All values below are estimates from a machine-learned model of what the named method would give, not calculations or measurements. Some random noise has been added.

Applied to Mo(110) on rhombohedral perovskite-type LaAlO3(10-10) with B impurities at 3.6e14 cm⁻² trapped beneath the film (remark: this method failed a lab check: a work of adhesion's change between two substrates), ML-r2SCAN+rVV10 gives the interfacial work of separation (both surfaces relaxed, impurity retained by the one that binds it more strongly) as 1.6 J/m2.
System: a single Co interstitial at the interface between SrSi and SiGe(110) (remark: an idealized interface); functional: ML-r2SCAN; interface segregation energy (lowest-energy interface site minus semiconductor bulk site): about -1.9 eV.
For substitutional Fe on the Si site and a single C interstitial side by side in silicon, ML-HSE06 gives the neutral binding energy (referenced to the two isolated neutral defects, positive if pairing is favoured) as 2.1 eV.
Result for Au(111) in contact with B-ended TiB2(0001) (aluminium diboride structure) across an interface containing a sheet density of 3.6e14 N atoms per cm² (remark: this method has passed no lab check, and failed one on pairs that react), ML-r2SCAN+rVV10 level, work of separation (relaxed separated slabs minus the joined interface, per unit area, with the impurity on its preferred side): 1.22 J/m2.
The ML-HSE06 prediction for the pair binding energy (energy of the isolated neutral defects minus that of the neutral pair) of the F-on-Si substitution in the first coordination shell of B at a site normally held by Ge in SiGe (F-43m) is 1.0 eV.
With ML-r2SCAN, the work of separation (relaxed separated slabs minus the joined interface, per unit area, with the impurity on its preferred side) for MoN-ended MoN(11-20) (δ-MoN structure) covered first with 7.2 C atoms per square nanometre and then with Au(111) (remark: not checked against measurements) is 1.10 J/m2.
Our ML-r2SCAN+rVV10 estimate of the work of separation for a film of Au(001) on rhombohedral trifluoride-type AlF3(01-12) with 0.88 ML of S at the interface (remark: this method failed a lab check: a work of adhesion's change between two substrates) is 0.57 J/m².
For a system consisting of SiGe, ordered as zinc blende (the real alloy is random) containing Cr at a site normally held by Ge and Be at a site normally held by Ge as nearest neighbours (remark: all defects neutral), the ML-HSE06 pairwise binding energy is 0.1 eV.
For Cu(001) on pseudobrookite-type Ta3N5(110) with B at a dose of 8.9e14 cm^-2 trapped beneath the film (remark: not checked against measurements), the relaxed work of separation (impurity left on the energetically preferred surface) at the ML-r2SCAN level of theory is 1.2 J/m².
Evaluating the association energy (energy released on pairing, with all species neutral) for an extra Ag atom between lattice sites next to O occupying one As site in In0.5Ga0.5As, with In and Ga in alternate (001) planes (the real alloy is mostly random) with ML-HSE06 gives 0.9 eV.
